ML estimates for real and hypothetical materials (not first-principles results):

Within ML-r2SCAN meta-GGA, a (010)-oriented surface of SnLi<sub>2</sub>O<sub>3</sub> (space group Fddd, orthorhombic) is found to have an E<sub>surf</sub> of 0.99 J/m^2.
Within ML-r2SCAN meta-GGA, a (0001)-oriented surface of Y<sub>8</sub>C<sub>3</sub>OSe<sub>3</sub> (space group R-3m, rhombohedral) is found to have an E<sub>surf</sub> of 0.99 J/m^2.
The (110) surface of ScMgAgAl (space group F-43m) was studied in ML-r2SCAN meta-GGA, where its E<sub>surf</sub> equals 1.18 J/m^2.
Within ML-r2SCAN meta-GGA, the (10-11) surface of LiBe4BN4 (space group P6222) is found to have an E<sub>surf</sub> of 1.36 J/m^2.
Within ML-r²SCAN+rVV10, the (101) surface of Pb2TiO5 (space group I4/mcm) is found to have an E<sub>surf</sub> of 0.67 J/m^2.
A (331)-oriented surface of BiMn<sub>6</sub>Sb (space group F4<sub>1</sub>32, cubic) was studied in ML-r2SCAN meta-GGA, where its E<sub>surf</sub> equals 0.84 J/m^2.
Within ML-r2SCAN meta-GGA, a (201)-oriented surface of Hf<sub>2</sub>CaH<sub>6</sub> (space group P4/nmm, tetragonal) is found to have an E<sub>surf</sub> of 1.05 J/m^2.
Within ML-r2SCAN meta-GGA, a (100)-oriented surface of Th<sub>2</sub>N (space group I4/mcm, tetragonal) is found to have an E<sub>surf</sub> of 1.27 J/m^2.
A (711)-oriented surface of WNbTiY<sub>5</sub>O<sub>15</sub> (space group C2, monoclinic) was studied in ML-r2SCAN meta-GGA, where its E<sub>surf</sub> equals 1.04 J/m^2.
The (201) surface of HoYO2(O2) (space group Cm) was studied in ML-r2SCAN meta-GGA, where its E<sub>surf</sub> equals 1.08 J/m^2.
Within ML-r2SCAN meta-GGA, the (100) surface of Ba2Al3Ga5FeAgIr2 (space group C2/c) is found to have an E<sub>surf</sub> of 0.92 J/m^2.
A (111)-oriented surface of V<sub>4</sub>Sc<sub>11</sub> (space group P4<sub>2</sub>/mnm, tetragonal) was studied in ML-r2SCAN meta-GGA, where its E<sub>surf</sub> equals 1.41 J/m^2.